At the ML-HSE06 with spin–orbit coupling level, Hg0.125Mg0.875S/Al0.625Ga0.375As0.9375Sb0.0625 on MgS(001) (remark: this method failed a lab check) shows a valence band offset ΔEv (positive if lower in Al₀.₆₂₅Ga₀.₃₇₅As₀.₉₃₇₅Sb₀.₀₆₂₅) of -2.0 eV. At the ML-HSE06 with spin–orbit coupling level, the InGaN (In content 18.75%)/AlGaN (Al content 18.75%) heterojunction grown on GaN(0001) (remark: this method failed a lab check) shows a valence band offset ΔEv (positive if lower in Al₀.₁₈₇₅Ga₀.₈₁₂₅N) of 0.4 eV. According to ML-HSE06 with spin–orbit coupling, the AlAs/InGaP (In content 50%) heterojunction grown on In₀.₁₂₅Al₀.₈₇₅As(110) (remark: this method failed a lab check) has a valence band offset ΔEv (positive if lower in In₀.₅Ga₀.₅P) of -0.1 eV. At the ML-HSE06 with spin–orbit coupling level, the In₀.₃₇₅Al₀.₂₅Ga₀.₃₇₅As/GaAs heterojunction grown on In₀.₂₅Al₀.₇₅As(001) (remark: this method failed a lab check) shows a valence band offset ΔEv (positive if lower in GaAs) of -0.2 eV. According to ML-HSE06 with spin–orbit coupling, the AlGaAs (Al content 6.25%)/AlAsP (P content 6.25%) heterojunction grown on GaAs(110) (remark: this method failed a lab check) has a valence band offset ΔEv (positive if lower in AlAs₀.₉₃₇₅P₀.₀₆₂₅) of 0.6 eV. According to ML-HSE06 with spin–orbit coupling, the InGaAs (In content 56.25%)/In₀.₅Al₀.₅As₀.₇₅P₀.₂₅ heterojunction grown on AlSb(001) (remark: this method failed a lab check) has a valence band offset ΔEv (positive if lower in In₀.₅Al₀.₅As₀.₇₅P₀.₂₅) of 0.3 eV. At the ML-HSE06 with spin–orbit coupling level, the SiGe (Ge content 31.25%)/Si₀.₀₆₂₅Ge₀.₉₀₆₂₅Sn₀.₀₃₁₂₅ heterojunction grown on Si₀.₇₅Ge₀.₂₅(001) (remark: this method failed a lab check) shows a valence band offset ΔEv (positive if lower in Si₀.₀₆₂₅Ge₀.₉₀₆₂₅Sn₀.₀₃₁₂₅) of -0.7 eV. According to ML-HSE06 with spin–orbit coupling, the CdSeTe (Te content 81.25%)/CdSTe (Te content 62.5%) heterojunction grown on CdTe(001) (remark: this method failed a lab check) has a valence band offset ΔEv (positive if lower in CdS₀.₃₇₅Te₀.₆₂₅) of 0.1 eV.